Values estimated by a neural network for real and hypothetical materials (not simulated directly)

* a-Si0.48C0.47N0.03H0.02 (density 2.078 g/cm³): ML-r2SCAN+rVV10 (remark: a learned potential made the glass) formation energy per atom (E_form) 0.30 eV atom⁻¹
* crystalline Ir3YN4/HfO2 stack, with 2 interfacial O atoms per nm²: ML-r²SCAN (remark: a learned potential made the glass; this method failed a lab check) effective work function 4.49 eV
* TlIn2GaSe4 (I222), Sb on Ga's site: an ML model of the study of a defect (r2SCAN+rVV10, against HSE06's band edges, with one trapped carrier's self-interaction removed) (remark: further charges may be stable) energy of formation of the defect with the Fermi energy at the gap centre, in the growth limit that favours it 0.90 eV
* BaIr2In5(105) (Immm): ML-r²SCAN surface formation energy 0.85 J/m2
* ZrIrZn2(112) (Cmcm): ML-r²SCAN surface formation energy 1.57 J/m2
* Cs10Zn3Ge2As4P6 (Cmcm): ML-r2SCAN+rVV10 estimated electronic band gap 1.16 eV
* SnSiS4 (I-4): ML-HSE06 (remark: without LO-TO splitting) top zone-centre optical mode 535 cm^-1
* Sc4SeS5 (C2/m), N on Se's site: ML-r2SCAN with HSE06 band edges (remark: further charges may be stable) trap level E_t − E_v (-1/0) 0.10 eV
* junction between ZnxCd1−xSe (x = 0.5625) and Hg0.125Zn0.4375Cd0.0625Mg0.375Se, coherently strained to (001)-oriented ZnSe: ML-HSE06 + SOC (remark: this method failed a lab check) conduction band lineup (Hg0.125Zn0.4375Cd0.0625Mg0.375Se measured from Zn0.5625Cd0.4375Se) 0.14 eV
* NiSe3O9 (Cc): ML-r2SCAN+U bulk modulus B 31.3 GPa
* a-Si0.85Ta0.15O1.04N0.69: ML-r²SCAN (remark: a learned potential made the glass) estimated energy gap including band tails 2.34 eV
* copper containing dissolved chromium at 450 kelvin: ML-r²SCAN Gibbs energy of GB segregation -0.31 eV